Surrogate-model predictions

4H-CSi in P63mc, vacancy-assisted diffusion of substitutional vanadium on C sites, charge state -1 by ML-predicted r²SCAN → migration barrier 4.62 eV
rutile (O2Ti), Se-Be pair (Se_O–Be_i) by ML-estimated HSE06 → binding energy (positive if they attract) (Se_O(+4) + Be_i(+2) → Se_O–Be_i(+6)) -0.17 eV
ordered Hf0.5Zr0.5O2 in Pc, Br-Fe pair (Br_O–Fe_Zr), ordered arrangement of the alloy atoms by ML-estimated HSE06 → binding energy (positive if they attract) (Br_O(+1) + Fe_Zr(-1) → Br_O–Fe_Zr(0)) 0.83 eV
cubic InP in F-43m, Ge-vacancy pair (Ge_In–V_P) by ML-estimated HSE06 (remark: shallow levels aren't counted) → transition level above valence band (+2/0) 0.75 eV